Machine-learning estimates, not calculations

{"compound": "hexagonal RhTe(10-10)/triclinic Ca2V2O7(001)", "method": "ML-r2SCAN+rVV10", "remark": "this method failed a lab check: work of separation", "separation work [J/m2]": 0.31}
{"compound": "tetragonal Zr5Te4(110)/orthorhombic PbBr2(101)", "method": "ML-r2SCAN+rVV10", "remark": "this method failed a lab check: work of separation", "separation work [J/m2]": 0.55}
{"compound": "cubic NbN(100)/cubic Gd2Ti2O7(100)", "method": "ML-r2SCAN+rVV10", "remark": "this method failed a lab check: work of separation", "separation work [J/m2]": 1.63}
{"compound": "Pm-3m Pd3Sn(111) on P-3m1 Ba5Ta4O15(0001)", "method": "ML-r2SCAN+rVV10", "remark": "this method failed a lab check: work of separation", "separation work [J/m2]": 0.76}
{"compound": "tetragonal Ta2Ni(211)/HfO2(011) [Pbca]", "method": "ML-r2SCAN+rVV10", "remark": "this method failed a lab check: work of separation", "separation work [J/m2]": 2.45}
{"compound": "cubic LiGa(100)/cubic VTc(110)", "method": "ML-r2SCAN+rVV10", "separation work [J/m2]": 3.25}
{"compound": "Cmcm Pd3S(111) on P4/mmm TaRu(110)", "method": "ML-r2SCAN+rVV10", "separation work [J/m2]": 4.28}
{"compound": "Pmmn Ag3Sn(100) on Fm-3m Ca(110)", "method": "ML-r2SCAN+rVV10", "separation work [J/m2]": 1.81}